Estimated by a model fitted to DFT

{"compound": "Pnma SrNbO3(100) on P6222 NbSi2(10-10)", "method": "ML-estimated r2SCAN+rVV10", "interface separation energy [J/m²]": 2.65}
{"compound": "film of tetragonal Ti5Si4(001) on cubic calcium(111)", "method": "ML-estimated r2SCAN+rVV10", "interface separation energy [J/m²]": 2}
{"compound": "film of CsCl-type PrHg(110) on rhombohedral bismuth(01-12)", "method": "ML-estimated r2SCAN+rVV10", "interface separation energy [J/m²]": 1.43}
{"compound": "film of hexagonal gallium nitride (10-10) on cubic aluminum arsenide (110)", "method": "ML-estimated r2SCAN+rVV10", "interface separation energy [J/m²]": 1.41}
{"compound": "Fd-3m HfW2(100) on Pnma Ir2Si(001)", "method": "ML-estimated r2SCAN+rVV10", "interface separation energy [J/m²]": 5.55}
{"compound": "film of cubic AuZn(111) on perovskite Ti3AlC(111)", "method": "ML-estimated r2SCAN+rVV10", "interface separation energy [J/m²]": 3.21}
{"compound": "P31c Si3N4(10-10) on Pcca BiGaO3(001)", "method": "ML-estimated r2SCAN+rVV10", "interface separation energy [J/m²]": 2.56}
{"compound": "film of monoclinic lanthanum niobate (22-1) on rhombohedral cadmium chloride (0001)", "method": "ML-estimated r2SCAN+rVV10", "interface separation energy [J/m²]": 0.52}
{"compound": "film of cubic LaRu2(100) on tetragonal Hf3Te2(001)", "method": "ML-estimated r2SCAN+rVV10", "interface separation energy [J/m²]": 1.56}
{"compound": "film of monoclinic copper germanium sulfide (010) on trigonal hafnium disulfide (0001)", "method": "ML-estimated r2SCAN+rVV10", "interface separation energy [J/m²]": 0.23}
{"compound": "Cmcm CrB(010) on Pm-3m Ti3AlN(100)", "method": "ML-estimated r2SCAN+rVV10", "interface separation energy [J/m²]": 6.33}
{"compound": "film of CsCl-type TbZn(110) on cubic tantalum carbide (100)", "method": "ML-estimated r2SCAN+rVV10", "interface separation energy [J/m²]": 2.38}